Crystal & Functional & Remark & Barrier height Φ$_{Bp}$ [eV] \\
\hline
R-3m PtCoO$_{2}$(0001) contact to P2$_{1}$/c ZnAs$_{2}$(010) & ML-r2SCAN+rVV10 with HSE06 band edges & this method failed a lab check & 0.38 \\
Pm-3m HfIr$_{3}$(110) contact to P4$_{2}$/mnm MgSb$_{2}$O$_{6}$(001), coincidence cell 2 & ML-r2SCAN+rVV10 with HSE06 band edges & this method failed a lab check & 2.70 \\
Fm-3m CoSi$_{2}$(110) contact to F-43m GaAs(100) & ML-r2SCAN+rVV10 with HSE06 band edges & this method failed a lab check & 0.37 \\
Fm-3m CoSi$_{2}$(111) contact to Pmc2$_{1}$ AlGaN$_{2}$(100) [wurtzite (11-20)] & ML-r2SCAN+rVV10 with HSE06 band edges & this method failed a lab check & 2.85 \\